crystal & symmetry & functional & resistivity at 300 K [μΩ cm] \\
\hline
Ti6BN & P-31c, #163 & ML-r2SCAN & 188 \\
SrAu9Sb4 & I4/mcm & ML-r2SCAN & 65 \\